Estimates from a network trained on simulations (not first-principles results).

ML-r²SCAN run on Sr2As2O7(1-20) surface (space group #2) finished: ionization energy = 7.14 eV
ML-r²SCAN run on TaAsO4 (space group #29), point defect V_{Ta}⁰, Ta-rich finished: E_form = 14.49 eV
ML-r2SCAN with HSE06 band edges run on GaAlSeS (space group #186), point defect V_{Al} (remark: further charges may be stable) finished: acceptor ionization energy (0/1−) = 0.34 eV
ML-HSE06 run on MgCaV2O7 (space group Pnma), (010) surface, from the bulk band edges finished: ionization energy = 8.81 eV